Rough figures, taken from calculations and perturbed at random

| crystal | space group | system | method | energy released by the reaction Ba_Hf(-2) + In_Hf(-1) → Ba_Hf–In_Hf(-3) [eV] |
|---|---|---|---|---|
| monoclinic HfO2 | P21/c | Ba substituting for Hf paired with the In-on-Hf substitution at nearest-neighbour distance | approximate HSE06 | 0.05 |